ML-r2SCAN+rVV10 gives Pt2TiS6 (space group C2/m) a valence-band hole effective mass of 1.01 m_e.
ML-r2SCAN+U predicts that Na4NiWO6 (space group P-1) has a valence-band hole effective mass of 10.0 m_e.